Within ML-r2SCAN+rVV10, TlBi3O6 (C2/m) is found to have an effective hole mass of 2.00 mₑ. orthorhombic CaCuLaTeSe2 (No. 63) was studied in ML-r2SCAN+rVV10, where its effective hole mass equals 0.79 mₑ. orthorhombic Ti2Cu2Zn (No. 65) was studied in ML-r2SCAN, where its elastic shear modulus equals 55 GPa. Within ML-HSE06, trigonal La3CoBi (No. 156) is found to have an estimated Eg of 0.00 eV. Within an ML model of a dielectric-dependent hybrid with spin–orbit coupling, a KSb0.75Nb0.25O3/SrHfO3 heterostructure, (001) orientation, at the in-plane lattice constant of Sr0.5Pb0.5TiO3 (remark: this method failed a lab check) is found to have a valence band offset of KNb0.25Sb0.75O3 with respect to SrHfO3 of -0.33 eV. Within ML-r2SCAN+U, tetragonal CoCrAlO4 (No. 91) is found to have an effective hole mass of 7.7 mₑ. triclinic CsY2Te2Se2 (No. 1) was studied in ML-r2SCAN+rVV10, where its average linear thermal expansion coefficient at room temperature equals 15.7 ppm/K. Within ML-r2SCAN, tetragonal Ba5Ag (No. 123) is found to have a ΔEf of -0.07 eV/atom. LiYbF4 (I41/a) (at 300 K) was studied in ML-r2SCAN, where its isotope-pure lattice thermal conductivity (LTC) equals 4.9 W/m·K. Within ML-HSE06 with spin–orbit coupling, a Ge0.84375Si0.15625/Ge0.8125Si0.1875 heterostructure, (110) orientation, at the in-plane lattice constant of Si0.78125Ge0.21875 (remark: this method failed a lab check) is found to have a conduction band offset of Si0.1875Ge0.8125 with respect to Si0.15625Ge0.84375 of -0.01 eV. Within ML-r2SCAN, tetragonal InCuPdAu5 (No. 139) is found to have a ΔEf of -0.14 eV/atom. cubic Sc3Sb5O12 (No. 217) was studied in ML-r2SCAN, where its static relative permittivity equals 25.5. Within ML-r2SCAN+rVV10, the (010) monoclinic AuIrP2S6 surface (No. 13) (from the bulk band edges) is found to have an ionisation energy of 5.94 eV. tetragonal Ta5S2 (No. 139) was studied in ML-r2SCAN+rVV10, where its ΔEf equals -0.58 eV/atom. the face-centered cubic Al(111)/anosovite-type Ta3N5(110) interface was studied in ML-r2SCAN+rVV10 (remark: this method failed a lab check), where its work of separation per unit area equals 1.47 J m⁻². 1L WSe2/In(001) was studied in ML-r2SCAN+rVV10, where its unrelaxed work of adhesion equals 0.37 J m⁻². Within ML-HSE06, trigonal KLaF4 (potassium lanthanum fluoride) (No. 144) is found to have an estimated Eg of 9.35 eV. tetragonal Pb2BeSi2O7 (No. 136) was studied in ML-r2SCAN, where its electron band mass equals 0.68 mₑ. Within an ML model of a dielectric-dependent hybrid with spin–orbit coupling, a PbTi0.75Hf0.25O3/SrSnO3 heterostructure, (001) orientation, at the in-plane lattice constant of PrScO3 (remark: this method failed a lab check) is found to have a conduction band offset of SrSnO3 with respect to PbHf0.25Ti0.75O3 of 0.27 eV. Within ML-r2SCAN+rVV10, bilayer TaBr2 (remark: this method failed a lab check) is found to have a separation energy per unit area of 0.244 J m⁻². a-Fe72Si19B9 (at.%) was studied in ML-r2SCAN (remark: a learned potential made the glass), where its density (d) equals 6.87 g/cc. Within ML-DD-RSH-CAM, the Mn_Mo defect in tetragonal BaMoO4 (barium molybdate) (No. 88) (remark: further charges may be stable) is found to have a (0/+) CTL above the VBM of 1.83 eV. The neutral Va_Se defect in rhombohedral CdGa4Sb4Se (No. 160) (Se-rich) was studied in ML-r2SCAN+rVV10, where its formation enthalpy equals 2.91 eV. Within ML-r2SCAN, non-crystalline ZrO2–La2O3 (96.9 mol% ZrO2, 3.1 mol% La2O3) (remark: a learned potential made the glass) is found to have a low-frequency dielectric constant of 24.4.